Surrogate-model predictions

## wurtzite GaN, La_Ga-N_i complex
ML-estimated HSE06 results
association energy for La_Ga(0) + N_i(+1) → La_Ga–N_i(+1): -0.01 eV

## zircon-type ZrSiO4, defect pair of an interstitial vanadium atom and Mn substituting for Si
ML-HSE06 hybrid DFT results
binding energy E_b ((Mn(Si)-vanadium(i))^2- formed from Mn(Si)^2- + vanadium(i)^0, positive if bound): 1.16 eV